ML-DFT-HSE06 predicts that Ca4Ta2O9 (P63/m) has an electronic polarisability of 22 Å³ per formula unit.
ML-DFT-r2SCAN gives Sc2RhAgGa4 (Amm2) a reflectance (650 nm) of 54 %.
ML-DFT-r2SCAN gives MnNb4Fe3B4 (P-62m) a cohesive energy of 6.1 eV/atom.
ML-r²SCAN+U gives Mg2MnMoO6 (Cc) a distance to the next conduction band of its spin of 0.2 eV.